Predictions of a model fitted to DFT:

When La8PtUTa6O32 in P1, triclinic is calculated with ML-r²SCAN, the incompressibility is 143 GPa.